Learned estimates of DFT results for possibly hypothetical materials (not simulated directly).

Task: estimate the ML-HSE06 hybrid DFT result for zinc-site lithium (Li(Zn)) in Zn2Ge2AsP3 (C2) (remark: further charges may be stable).
Answer: ε(0/−) − Ev 0.02 eV

Q: What does ML-r2SCAN+rVV10 with HSE06 band edges give for AgMg(110)/pseudobrookite-type Ta3N5(110)?
A: The Ec − EF at the interface is 0.24 eV.